Q: What does ML-r2SCAN give for CoZr on a-HfO₂ (remark: a learned potential made the glass)?
A: The unrelaxed work of separation is 3.34 J/m².

Task: estimate the ML-r2SCAN result for Pb₃Nb on a-ZrO₂ (remark: a learned potential made the glass).
Answer: unrelaxed work of separation 0.33 J/m²

Q: What does ML-r2SCAN give for largely disordered IrLu on amorphous HfSiO4 (remark: a learned potential made the glass)?
A: The unrelaxed work of separation is 3.34 J/m².

Q: What does ML-r2SCAN give for Mo₃Al on a-SiO₂ (remark: a learned potential made the glass)?
A: The unrelaxed work of separation is 1.17 J/m².

Q: What does ML-r2SCAN give for Ag₃Sr on a-HfSiO₄, with 4.5 O/nm² at the interface (remark: a learned potential made the glass)?
A: The unrelaxed work of separation is 2.13 J/m².

Task: estimate the ML-r2SCAN result for crystalline Hf₃TiC₄ on a-HfO₂ (remark: a learned potential made the glass).
Answer: unrelaxed work of separation 1.95 J/m²

Q: What does ML-r2SCAN give for Rh₃Pd on a-SiO₂ (remark: a learned potential made the glass)?
A: The unrelaxed work of separation is 0.53 J/m².

Q: What does ML-r2SCAN give for crystalline NbZrC₂ on a-Al₂O₃ (remark: a learned potential made the glass)?
A: The unrelaxed work of separation is 1.32 J/m².

Q: What does ML-r2SCAN give for Al₃Os on a-HfO₂ (remark: a learned potential made the glass)?
A: The unrelaxed work of separation is 2.22 J/m².

Task: estimate the ML-r2SCAN result for Re₃Mn on a-SiO₂ (remark: a learned potential made the glass).
Answer: unrelaxed work of separation 1.53 J/m²

Task: estimate the ML-r2SCAN result for crystalline AuNb on a-HfO₂ (remark: a learned potential made the glass).
Answer: unrelaxed work of separation 2.74 J/m²

Q: What does ML-r2SCAN give for largely disordered CrHf on a-Al₂O₃ (remark: a learned potential made the glass)?
A: The unrelaxed work of separation is 4.17 J/m².